FeGeO (R-3m) | ML-estimated thermionic work function | 3.94 electronvolts
La₀.₁₁Sr₀.₈₉B₆ | ML-estimated thermionic work function | 2.57 electronvolts
ReDy₃Na₃Te₂S₆ | ML-estimated thermionic work function | 4.09 electronvolts